According to ML-HSE06 with spin–orbit coupling, AlSb/AlAs0.125Sb0.875 on GaSb(110) (remark: this method failed a lab check) has a hole barrier from the first layer into the second of 0.10 eV.
At the ML-HSE06 with spin–orbit coupling level, the AlAs<sub>1−x</sub>Sb<sub>x</sub> (x = 0.875)–Zn<sub>x</sub>Cd<sub>1−x</sub>S (x = 0.0625) heterointerface, strained to InP (001) (remark: this method failed a lab check) shows a hole barrier from the first layer into the second of 1.81 eV.
According to ML-HSE06 with spin–orbit coupling, the Si<sub>0.6875</sub>Ge<sub>0.25</sub>Sn<sub>0.0625</sub>–Si<sub>1−x</sub>Ge<sub>x</sub> (x = 0.75) heterointerface, strained to Si<sub>0.5</sub>Ge<sub>0.5</sub> (110) (remark: this method failed a lab check) has a hole barrier from the first layer into the second of -0.27 eV.
At the ML-HSE06 with spin–orbit coupling level, the Zn<sub>0.25</sub>Mg<sub>0.75</sub>S<sub>0.75</sub>Se<sub>0.25</sub>–GaAs<sub>1−x</sub>P<sub>x</sub> (x = 0.8125) heterointerface, strained to GaAs (001) (remark: this method failed a lab check) shows a hole barrier from the first layer into the second of -1.74 eV.
According to ML-HSE06 with spin–orbit coupling, the In<sub>0.1875</sub>Al<sub>0.8125</sub>As<sub>0.4375</sub>Sb<sub>0.5625</sub>–GaSb heterointerface, strained to GaSb (110) (remark: this method failed a lab check) has a hole barrier from the first layer into the second of -0.56 eV.
At the ML-HSE06 with spin–orbit coupling level, the In<sub>x</sub>Ga<sub>1−x</sub>Sb (x = 0.1875)–Hg<sub>0.0625</sub>Cd<sub>0.75</sub>Mg<sub>0.1875</sub>Se heterointerface, strained to In<sub>0.25</sub>Al<sub>0.75</sub>Sb (001) (remark: this method failed a lab check) shows a hole barrier from the first layer into the second of 1.41 eV.
According to ML-HSE06 with spin–orbit coupling, the Zn<sub>x</sub>Cd<sub>1−x</sub>Se (x = 0.3125)–Zn<sub>0.375</sub>Mg<sub>0.625</sub>S<sub>0.125</sub>Te<sub>0.875</sub> heterointerface, strained to Zn<sub>0.4375</sub>Cd<sub>0.5625</sub>Se (001) (remark: this method failed a lab check) has a hole barrier from the first layer into the second of -0.55 eV.
According to ML-HSE06 with spin–orbit coupling, the AlAs<sub>1−x</sub>Sb<sub>x</sub> (x = 0.25)–Al<sub>0.125</sub>Ga<sub>0.875</sub>As<sub>0.375</sub>Sb<sub>0.625</sub> heterointerface, strained to InP (001) (remark: this method failed a lab check) has a hole barrier from the first layer into the second of -0.67 eV.
According to ML-HSE06 with spin–orbit coupling, the Al<sub>x</sub>Ga<sub>1−x</sub>N (x = 0.1875)–In<sub>x</sub>Ga<sub>1−x</sub>N (x = 0.375) heterointerface, strained to GaN (10−10) (remark: this method failed a lab check) has a hole barrier from the first layer into the second of -0.46 eV.
According to ML-HSE06 with spin–orbit coupling, the In<sub>x</sub>Ga<sub>1−x</sub>As (x = 0.375)–In<sub>0.5</sub>Al<sub>0.5</sub>As<sub>0.0625</sub>P<sub>0.9375</sub> heterointerface, strained to GaAs<sub>0.875</sub>Sb<sub>0.125</sub> (001) (remark: this method failed a lab check) has a hole barrier from the first layer into the second of 0.79 eV.
According to ML-HSE06 with spin–orbit coupling, In0.8125Al0.1875As0.25P0.75/Zn0.9375Mg0.0625Se on InP(001) (remark: this method failed a lab check) has a hole barrier from the first layer into the second of 0.37 eV.
According to ML-HSE06 with spin–orbit coupling, the InAs<sub>1−x</sub>P<sub>x</sub> (x = 0.3125)–In<sub>0.625</sub>Al<sub>0.375</sub>As<sub>0.625</sub>P<sub>0.375</sub> heterointerface, strained to InP (001) (remark: this method failed a lab check) has a hole barrier from the first layer into the second of 0.30 eV.